Estimated by a model fitted to DFT

At the estimated r²SCAN+rVV10 level, a film of tetragonal YSi2 (101) on YI3 (0001) (remark: this method failed a lab check: work of separation) shows a work of separation of 0.47 J/m².
According to estimated r²SCAN+rVV10, Fm-3m YP(100) on Amm2 BaTiO3(100) (remark: this method failed a lab check: work of separation) has a work of separation of 1.99 J/m².
According to estimated r²SCAN+rVV10, Fd-3m YNi2(100) on P6/mmm NbAu2(11-20) has a work of separation of 3.58 J/m².
According to estimated r²SCAN+rVV10, a film of Cr3Si (100) on CdTe (100) (remark: this method failed a lab check: work of separation) has a work of separation of 2.03 J/m².
At the estimated r²SCAN+rVV10 level, a film of ErAs (100) on CsCl (100) (remark: this method failed a lab check: work of separation) shows a work of separation of 0.53 J/m².
At the estimated r²SCAN+rVV10 level, a film of Ni3Si (110) on MgAu (111) shows a work of separation of 2.92 J/m².
At the estimated r²SCAN+rVV10 level, a film of PdSi (111) on MoSi2 (101) shows a work of separation of 2.87 J/m².
According to estimated r²SCAN+rVV10, a film of Ti2InN (0001) on MgSe (100) (remark: this method failed a lab check: work of separation) has a work of separation of 2.01 J/m².